Estimates, from a fitted model

compound | ML-estimated band-gap energy [eV]
Cu2Zn0.84Cd0.16SnS4: 1.48
VTiRbO5: 2.46
Bi0.46Sb1.54Se2.7O0.3: 0.83
La0.75Fe0.25CoO3: 1.04
GaYBa2S5 (space group Cmc21): 3.09
ZnBa2P2: 1.28
Ga2S7Se2: 2.30
ZnNaBO3: 3.24